Estimates for ideal, clean interfaces

When ScB12(110) deposited on VTc(110) is calculated with ML-predicted r2SCAN+rVV10, the work of interfacial separation is 5.5 J m⁻².
When CaZrO3(100) deposited on BiOCl(001) is calculated with ML-predicted r2SCAN+rVV10, the work of interfacial separation is 0.4 J m⁻².
When AgMg(110) on Mo-ended MoB2(0001) (rhombohedral MoB2 structure) is calculated with ML-predicted r2SCAN+rVV10 (remark: this method has passed no lab check, and failed one on pairs that react), the work of separation (WoS) is 3.1 J m⁻².
When Pm-3m ErMg(111) on Fm-3m SrF2(111) is calculated with ML-predicted r2SCAN+rVV10 (remark: this method failed a lab check: work of separation), the work of interfacial separation is 0.8 J m⁻².